Estimated by a model fitted to DFT

zincblende zinc telluride, migration of the C(Te)–V(Te) pair, neutral | surrogate DFT-HSE06 | migration barrier 1.99 eV
BN in F-43m, interstitial K next to interstitial K | ML-DFT-HSE06 (remark: shallow levels aren't counted) | E(2+/0) - E_VBM 5.4 eV
α-quartz silicon(IV) oxide, Sb(i) migration, +5 charge state | surrogate DFT-HSE06 | migration barrier 1.58 eV
diamond cubic elemental silicon in Fd-3m, iron at an interstitial site neighboring selenium at a substitutional site | surrogate DFT-HSE06 (remark: shallow levels aren't counted) | E(2+/+) - E_VBM 0.47 eV
Cu2O in Pn-3m, La migration by the interstitial mechanism, cuprite, charge +3 | ML-DFT-r2SCAN | migration barrier 0.86 eV
tetragonal strontium titanium trioxide, magnesium-on-titanium substitution neighboring a cadmium-on-titanium substitution | ML-estimated DFT-HSE06 | binding energy for Fermi level at the host's own trapped hole's level (positive = bound) 0.62 eV
zincblende Si0.5Ge0.5 in F-43m, lithium at an interstitial site neighboring a boron-on-germanium substitution, ordered arrangement of the alloy atoms | ML-DFT-HSE06 | binding energy for p-type limit, EF = Ev (positive = bound) 0.3 eV
cubic indium monophosphide in F-43m, potassium at an interstitial site neighboring a carbon-on-indium substitution | estimated DFT-HSE06 | binding energy for EF = Ev + Eg/2 (positive = bound) 0.01 eV